Estimated by a model fitted to DFT

Crystal	Theory	Ideal work of separation [J/m^2]
P63mc CdS(11-20) on Fm-3m Tl2PtCl6(100)	ML-estimated r2SCAN+rVV10	0.3